Estimates for ideal, clean interfaces

ML-estimated r2SCAN+rVV10 run on P63/mmc Os(10-11) on I4/mcm CuAl2(211) finished: ideal work of separation = 4.93 J m-2
ML-estimated r2SCAN+rVV10 run on P63/mmc Nb2GaC(0001) on Pm-3m TiRu(111) finished: ideal work of separation = 4.61 J m-2
ML-estimated r2SCAN+rVV10 run on cubic TiC(100) on hexagonal BN(0001) (remark: this method failed a lab check: work of separation) finished: ideal work of separation = 0.36 J m-2
ML-estimated r2SCAN+rVV10 run on C2/c Cu6Sn5(001) on R-3m SrCeN2(10-14) (remark: this method failed a lab check: work of separation) finished: ideal work of separation = 1.51 J m-2
ML-estimated r2SCAN+rVV10 run on Pm-3n Mo3Ge(111) on R-3m NaHoS2(0001) (remark: this method failed a lab check: work of separation) finished: ideal work of separation = 1.44 J m-2
ML-estimated r2SCAN+rVV10 run on cubic MgCu2(111) on orthorhombic NiB(010) finished: ideal work of separation = 2.96 J m-2
ML-estimated r2SCAN+rVV10 run on monoclinic PbTi3O7(001) on rhombohedral KErS2(0001) finished: ideal work of separation = 0.9 J m-2
ML-estimated r2SCAN+rVV10 run on cubic ThP(100) on orthorhombic CrB(010) finished: ideal work of separation = 3.59 J m-2
ML-estimated r2SCAN+rVV10 run on hexagonal Nb2AlC(0001) on cubic AcH2(111) finished: ideal work of separation = 2.25 J m-2
ML-estimated r2SCAN+rVV10 run on R-3m PdCoO2(01-12) on R-3m Sb(0001) finished: ideal work of separation = 0.84 J m-2
ML-estimated r2SCAN+rVV10 run on trigonal Pr2O2S(0001) on trigonal MgI2(0001) finished: ideal work of separation = 0.34 J m-2
ML-estimated r2SCAN+rVV10 run on cubic HfRu(111) on monoclinic Ga2Se3(010) (remark: this method failed a lab check: work of separation) finished: ideal work of separation = 2.57 J m-2
ML-estimated r2SCAN+rVV10 run on hexagonal Re(10-10) on hexagonal Ti(10-10) finished: ideal work of separation = 5.34 J m-2
ML-estimated r2SCAN+rVV10 run on Fm-3m ThN(110) on I23 Bi12GeO20(110) (remark: this method failed a lab check: work of separation) finished: ideal work of separation = 3.11 J m-2
ML-estimated r2SCAN+rVV10 run on hexagonal YCu5(0001) on rhombohedral Ba3V2O8(0001) (remark: this method failed a lab check: work of separation) finished: ideal work of separation = 0.8 J m-2
ML-estimated r2SCAN+rVV10 run on tetragonal TiAl(110) on tetragonal CrO2(101) finished: ideal work of separation = 3.92 J m-2